Rough figures, taken from calculations and perturbed at random

monoclinic HfO2 [P21/c], Sc on Hf's site next to Ta on Hf's site by approximate HSE06 hybrid DFT → transition level above valence band (-1/-2) 4.99 eV
monoclinic zirconium oxide [P2_1/c, No. 14], Al_Zr-Ga_Zr pair by approximate HSE06 hybrid DFT → transition level above valence band (0/-2) 1.78 eV
wurtzite gallium mononitride [P6_3mc, No. 186], Fe_Ga-Be_i pair by approximate HSE06 hybrid DFT → binding energy (positive if they attract) (between neutral defects) 2.01 eV
MgO [Fm-3m], Ga on Mg's site next to Sc on Mg's site by approximate HSE06 hybrid DFT → binding energy (positive if they attract) (Fermi level at mid-gap) -0.67 eV
zinc-blende gallium monoarsenide, As_Ga-N_As pair by approximate HSE06 hybrid DFT (remark: at or just beyond a band edge in HSE06) → transition level above valence band (+1/0) -0.27 eV
quartz (silicon(IV) oxide) [P3_221, No. 154], C_O-K_i pair by approximate HSE06 hybrid DFT (remark: C_O–K_i(+3) may not be converged; C_O–K_i(+2) may not be converged; the host may rearrange around C_O–K_i(+3)) → transition level below conduction band (+3/+2) 6.57 eV
boron nitride [F-43m, No. 216], H_i defect by approximate HSE06 hybrid DFT → transition level above valence band (+1/0) 3.87 eV
wurtzite zinc monoxide, Ga_Zn-Sn_Zn pair by approximate HSE06 hybrid DFT → binding energy (positive if they attract) (Fermi level at the conduction band's bottom) 0.09 eV
bixbyite indium sesquioxide [Ia-3, No. 206], Ge_In-Ti_In pair by approximate HSE06 hybrid DFT → binding energy (positive if they attract) (Fermi level at mid-gap) -0.23 eV
indium gallium zinc oxide [P2/m, No. 10], Si_Ga-V_Zn pair, chemically ordered alloy by approximate HSE06 hybrid DFT (remark: the host may rearrange around Si_Ga–v_Zn(+2); a lower state of Si_Ga–v_Zn(+2) may be missing) → transition level below conduction band (+2/-1) 2.2 eV
GeO2 [P42/mnm], N migration by the interstitial mechanism, rutile, charge +1 by approximate HSE06 hybrid DFT → migration barrier (in all three dimensions) 1.23 eV
SiC [P63mc], Ni migration by the interstitial mechanism, 4H, charge 0 by approximate HSE06 hybrid DFT → migration barrier (within the (0 0 1) plane) 2.41 eV
zircon-type ZrSiO4, P_Si-H_i pair by approximate HSE06 hybrid DFT → binding energy (positive if they attract) (P_Si(-1) + H_i(-1) → P_Si–H_i(-2)) -0.47 eV
α-aluminium oxide, La_Al-Si_Al pair by approximate HSE06 hybrid DFT (remark: some electrons of La_Al–Si_Al(-3) may be the host's own; some electrons of Si_Al(-3) may be the host's own) → binding energy (positive if they attract) (La_Al(0) + Si_Al(-3) → La_Al–Si_Al(-3)) 0.96 eV
HfSiO4 [I41/amd], Ti on Hf's site next to a vacancy of Hf by approximate HSE06 hybrid DFT (remark: the host may rearrange around Ti_Hf–v_Hf(+2); the host may rearrange around Ti_Hf–v_Hf(+1)) → transition level above valence band (+2/+1) 0.76 eV
wurtzite aluminium nitride [P6_3mc, No. 186], C_N-Mg_Al pair by approximate HSE06 hybrid DFT → binding energy (positive if they attract) (C_N(0) + Mg_Al(-1) → C_N–Mg_Al(-1)) 0.6 eV
β-trisilicon tetranitride, C_Si-V_Si pair by approximate HSE06 hybrid DFT (remark: C_Si–v_Si(-4) may not be converged; some electrons of C_Si–v_Si(-6) may be the host's own; C_Si–v_Si(-6) may not be converged; C_Si–v_Si can rearrange into a lower defect) → transition level above valence band (-4/-6) 5.53 eV
diamond cubic Si [Fd-3m], Al on Si's site next to N on Si's site by approximate HSE06 hybrid DFT → binding energy (positive if they attract) (between neutral defects) 1.54 eV
carbon [Fd-3m, No. 227], Cr diffusing interstitially, diamond-cubic, charge state 0 by approximate r2SCAN meta-GGA (remark: At the highest saddle the closed shell isn't the lowest electronic state) → migration barrier (in all three dimensions) 3 eV
CuAu-type As2GaIn, Be_Ga-Zn_Ga pair, chemically ordered alloy by approximate HSE06 hybrid DFT → binding energy (positive if they attract) (between neutral defects) -0.41 eV
zinc-blende GeSi, B_Ge-V_Si pair, chemically ordered alloy by approximate HSE06 hybrid DFT → binding energy (positive if they attract) (B_Ge(-1) + v_Si(+1) → B_Ge–v_Si(0)) 0.21 eV
metallic silver [Fm-3m, No. 225], Mn–vacancy pair moving on the Ag sublattice, fcc by approximate r2SCAN meta-GGA → migration barrier (in all three dimensions) 0.7 eV
2H-tungsten(IV) sulfide [P6_3/mmc, No. 194], Cl_S defect by approximate HSE06 hybrid DFT → transition level below conduction band (+1/0) 0.62 eV
cubic scandium(III) oxide [Ia-3, No. 206], V_O-V_Sc pair by approximate HSE06 hybrid DFT (remark: the host may rearrange around v_O–v_Sc(+2)) → transition level below conduction band (+2/-1) 4.47 eV
beta-gallia, F_O-Ti_Ga pair by approximate HSE06 hybrid DFT → binding energy (positive if they attract) (Fermi level at the conduction band's bottom) 0.28 eV
hafnium zirconate [Pc, No. 7], La_Hf-Si_Hf pair, chemically ordered alloy by approximate HSE06 hybrid DFT (remark: La_Hf–Si_Hf(-1) can rearrange into a lower defect; some electrons of La_Hf–Si_Hf(-3) may be the host's own) → transition level above valence band (-1/-3) 5.43 eV
cubic cadmium(II) telluride, Na_Cd-P_Te pair by approximate HSE06 hybrid DFT (remark: the host may rearrange around Na_Cd–P_Te(0); a lower state of Na_Cd–P_Te(0) may be missing) → transition level above valence band (0/-1) 0.25 eV
gallium(III) antimonide [F-43m, No. 216], Pt diffusing interstitially, zinc-blende, charge state 0 by approximate HSE06 hybrid DFT → migration barrier (in all three dimensions) 0.76 eV